## Te solute in Cu at 850 K
ML-r2SCAN meta-GGA results
grain boundary segregation free energy: -0.92 eV

## SrCeTh2Fe12O25 in P-1
ML-r2SCAN meta-GGA results
electron effective mass m*: 21.6 mₑ

## Cu3SbSe3 in Pnma
ML-r2SCAN meta-GGA results
K0: 50.3 GPa

## Rb4Ge(P2S6)2 in C2/c
ML-r²SCAN+rVV10 results
elastic shear modulus: 7.5 GPa